Calculated results with some random noise added

Calculations on a single Ga vacancy and one Be atom in place of a host Ga atom on neighbouring sites in β-Ga2O3 with approximate HSE06 (remark: Be_Ga–v_Ga(+1) can rearrange into a lower defect; a lower state of Be_Ga–v_Ga(+1) may be missing; Be_Ga–v_Ga can rearrange into a lower defect; v_Ga(+1) can rearrange into a lower defect; the host may rearrange around v_Ga(+1); v_Ga can rearrange into a lower defect) yield a complex binding energy for total charge +1 of 0.56 eV.